Neural-network predictions for possibly hypothetical materials

Compound & Symmetry & Functional & Result \\
\hline
TlMnF$_5$ (thallium manganese fluoride) & P$\bar{1}$ & ML-r2SCAN+U & elastic constant (C11) 78 GPa \\
C30H48S2 & P-1 & ML-r2SCAN+rVV10 & hole density of states mass 7 m_e \\
KEuCr$_2$O$_8$ (potassium europium chromium oxide) & C2/m & ML-r2SCAN meta-GGA & lead of parallel spins over the best other order -1 meV per magnetic atom \\
Na6Ge2Se7 & C2/c & ML-r2SCAN + spin-orbit coupling & r2SCAN gap with the coupling 2.1 eV \\